A fitted model's guesses for known or invented materials (not simulated directly).

AgGaO$_2$ (R$\bar{3}$m, #166) | ML-r2SCAN | cohesive energy: 4.30 eV/atom
LaMgFePd$_2$ (Immm, #71) | ML-r2SCAN | cohesive energy: 4.15 eV/atom
Fr$_2$K$_4$Zn$_2$O$_5$ (C2/m, #12) | ML-r2SCAN | cohesive energy: 3.09 eV/atom
Ba2Ta6F3 (P-3m1) | ML-r2SCAN | cohesive energy: 6.27 eV/atom
CaTiNi$_2$Ge (I$\bar{4}$m2, #119) | ML-r2SCAN | cohesive energy: 4.45 eV/atom
BaCdSe2 (P4/mmm) | ML-r2SCAN | cohesive energy: 3.45 eV/atom
Cs$_2$AuBr$_5$ (P4/mmm, #123) | ML-r2SCAN+rVV10 | cohesive energy: 2.72 eV/atom
ordered K$_{0.25}$Na$_{0.75}$Cl (Cmmm, #65) | ML-r2SCAN+rVV10 | cohesive energy: 3.34 eV/atom
LiAlB$_4$N$_4$ (P2$_1$/c, #14) | ML-r2SCAN | cohesive energy: 6.02 eV/atom
ScYGeZn (P4mm, #99) | ML-r2SCAN | cohesive energy: 4.00 eV/atom
ScFe$_4$Ga$_4$Al$_4$ (I4/mmm, #139) | ML-r2SCAN | cohesive energy: 3.99 eV/atom
Ag2Cr2USe6 (C2/m, No. 12) | ML-r2SCAN | cohesive energy: 3.86 eV/atom